A fitted model's guesses for materials that may not exist.

| Formula | Symmetry | Case | Theory | Remark | Transition level above valence band (+1/0) [eV] |
|---|---|---|---|---|---|
| tetragonal MgSnN2 | I-42d, No. 122 | Zn-on-Sn substitution | ML-r2SCAN with HSE06 band edges | further charges may be stable | 0.7 |
| SrAl2ThO6 | R32 | Sr vacancy | ML-DD-RSH-CAM | further charges may be stable | 1.2 |
| olivine-type MgAl2S4 | - | Eu-on-Mg substitution | ML-HSE | further charges may be stable | 1.4 |
| orthorhombic Sn7SiO16 | Immm, No. 71 | Sn vacancy | ML-r2SCAN with HSE06 band edges | further charges may be stable | 1.2 |
| tetragonal Al2SbP | P-4m2, No. 115 | P-on-Al antisite | ML-r2SCAN+rVV10 with HSE06 band edges | further charges may be stable | 0.8 |
| cubic Na2Te | Fm-3m, No. 225 | Te vacancy | ML-DD-RSH-CAM | further charges may be stable | 2.7 |
| rhombohedral In7Ga6SbP14 | R3, No. 146 | In self-interstitial | ML-HSE | further charges may be stable | 1.1 |
| cubic antiperovskite K3OBr | - | N-on-O substitution | ML-HSE | further charges may be stable | 0.9 |